Output of a DFT surrogate for materials that may not exist (not calculations).

* Cs2 In10 S6 Sc1 Te5 (space group No. 51): ML-DD-r2SCANH with spin-orbit coupling offset of the lowest direct gap above the band gap computed with DD-r²SCANH 0.051 eV
* Li2 O2 (space group No. 189), (112̄1)-oriented surface: ML-r2SCAN isotropic part of the surface stress tensor (positive for tension) 0.11 N/m
* Br2 O6 Sr1 (space group No. 43): ML-r2SCAN maximum shear piezoelectric coefficient d 14.5 pC/N
* I4 Sr1 Tl2 (space group No. 12): ML-r2SCAN with spin–orbit coupling valence-band spin splitting Δ_v 0.00 meV